Estimates, from a fitted model

# ML-estimated fundamental band gap [eV]
ErH0.75Br2.25: 4.52
Li2Ga1.88Al0.12GeS6 [Fdd2]: 3.59
Ba3Ag2Ge3Se8S2: 2.18
Ba2CdTe0.99Se0.01O6: 3.32
LiGa(IO3)4: 4.22
Sr3GdCoO6: 2.32
TlInS1.14Te0.86: 1.44
BaBeSe2 [Pmc21]: 3.22
Cs11KP4O16: 5.66
SrTeMo2O9: 3.14
SrSiS4Hg: 3.23
CsZnAs: 1.21
triclinic LaH7SC2O8 [P-1, triclinic]: 5.18
Ca3.4Gd0.6Bi3: 0.30
FRbS6: 2.55
CdFe4Te2S4: 0.56
FeBr5O14: 2.59
In0.2Ga0.91As0.09P0.8: 1.93
Cs4Sb1.98Bi0.02CuCl12: 1.24
K3Ta0.8Nb1.2AsS11: 2.02
Li8N2Se0.3S0.7: 2.80
Ge0.13Ca0.87S: 3.30
CsYCSe2N6: 3.23
Sr2Ni0.15Cl0.85GeO6: 4.50